Learned estimates of DFT results for real and hypothetical materials

Cs2KAlAs2 (P21) by ML-r2SCAN + SOC => k-linear conduction-band spin-splitting coefficient 0.0743 eV Å
Sr6Ca6Sc3In17Ag8 (P2/m) by ML-r²SCAN => optical reflectivity R at 450 nm 53.4 %